Estimated by a model fitted to DFT

Q: What does ML-r²SCAN+rVV10 give for a P63/mcm Zr5Si3(0001)/C2/m TaAs2(20-1) junction?
A: The work of separation is 2.83 J/m².

Q: What does ML-r²SCAN+rVV10 give for a Fm-3m CaF2(111)/R-3m Ba2PCl(0001) junction?
A: The work of separation is 0.37 J/m².

Task: estimate the ML-r²SCAN+rVV10 result for P42/mnm SnO2(101) on P-3m1 CaCd2Sb2(10-11).
Answer: work of separation 1.09 J/m²

Task: estimate the ML-r²SCAN+rVV10 result for a P-3m1 CaCd2As2(10-11)/Pnma LaAsTe(001) junction.
Answer: work of separation 0.91 J/m²